Estimates, from a fitted model

# ML-estimated work function [electron-volts]; ML-estimated Young's modulus [GPa]; ML-estimated thermal conductivity k [W m⁻¹ K⁻¹]; ML-estimated volume per atom [Å³]
GeO 5.5, 74, 6.4, 15.04
Sr0.1La0.9B6 2.6, 298, 80, 10.32
CrMo 4.5, 300, 104, 13.66
TlBi0.8Sb0.2Te2 4.8, 51, 0.81, 33.5